Estimates, from a fitted model

Columns: ML-estimated energy of formation [eV/atom]; ML-estimated Debye temperature θ_D [kelvin]; ML-estimated melting point [kelvin]
Nb3As8 is -0.48 407 1600
Cs2LiNdCl6 (No. 225) is -2.49 190 1000
Cr7N3 is -0.42 657 1900
Yb2Lu4Ge2O13 is -3.40 405 2300
BBr is -0.33 173 460
LaO is -3.13 357 2700
HfAl1.1Zn1.9 is -0.41 377 1500
Li0.37Mg1.63 is -0.03 407 800